Within ML-DFT-r2SCAN, Co3Ga (Immm, No. 71) is found to have an unscreened plasma energy of the conduction electrons of 6.70 eV.
Within ML-DFT-r2SCAN, Cr6RhW (I4/mmm, No. 139) is found to have a 44 component of the elastic stiffness tensor in Voigt notation of 105.8 GPa.
ordered In0.5Sc1.5ZrN3 (C2/m, No. 12) was studied in ML-DFT-r2SCAN, where its −Re(ε)/Im(ε) at a wavelength of 633 nm equals 0.01.
Within ML-DFT-r2SCAN, Hf2Ni2Zn3 (C2/m, No. 12) is found to have a volume magnetization μ_0M of 0.038 T.
Cr2LiPt3Rh2 (P2/m, No. 10) was studied in ML-DFT-r2SCAN, where its reflectance at a wavelength of 650 nm equals 68.0 %.
K2O8P2U (P-3, No. 147) was studied in ML-r2SCAN+U shifted to the HSE06 gap, where its Δn (long-wavelength limit) equals 0.0091.
Within ML-DFT-r2SCAN, Au9IrLa6Mg2Zn12 (P-4m2, No. 115) is found to have a bulk resistivity times mean free path along the axis where the product is largest of 33.3 ×10⁻¹⁶ Ω m².
Within ML-DFT-r2SCAN, O4TeW (Cc, No. 9) is found to have a largest shear piezoelectric modulus d of 80 pC/N.
Within ML-DFT-r2SCAN, BaCaPt2Sn4 (Amm2) is found to have an interband part of Im ε(ω) at a photon energy of 1 eV of 20.0.
the tetragonal Aurivillius-phase BaBi4O15Ti4(110) surface was studied in ML-DFT-r2SCAN, where its position of filled surface states above the valence band edge equals 0.186 eV.
As4O13Te (Imma, No. 74) was studied in ML-r2SCAN + SOC, where its conduction-band spin-splitting constant α equals 0.0000 eV Å.
AgCaLaTe3 (Cmcm, No. 63) was studied in ML-r2SCAN+rVV10 shifted to the HSE06 gap, where its predicted absorption onset relative to the band gap equals 0.499 eV.
CaCoY3 (C2/m, No. 12) was studied in ML-DFT-r2SCAN, where its mean atomic volume equals 30.1 Å^3/atom.
Within ML-DFT-r2SCAN, Ba3Ga2Al2 (Immm) is found to have an interband part of Im ε(ω) at a photon energy of 0.75 eV of 20.5.
Within ML-r2SCAN+rVV10 shifted to the HSE06 gap, ordered Rb0.5K0.5FeS2 (C2, No. 5) is found to have an absorption coefficient at 589 nm from direct transitions of 0.0 per μm.
Mn2S6SnTl2 (C2/m, No. 12) was studied in ML-r2SCAN+rVV10, where its spin polarization of the density of states at the Fermi level equals 100 %.